Machine-learning estimates, not calculations

estimated HSE06 run on bixbyite yttrium sesquioxide, Zr-Na pair (Zr_Y–Na_i) finished: association energy for Zr_Y[0] + Na_i[+] -> (Zr_Y–Na_i)[+] (energy cost of separating the pair) = 0.21 eV
estimated HSE06 run on gallium mononitride, Cl-F pair (Cl_i–F_i) finished: association energy for neutral defects (energy cost of separating the pair) = 3.02 eV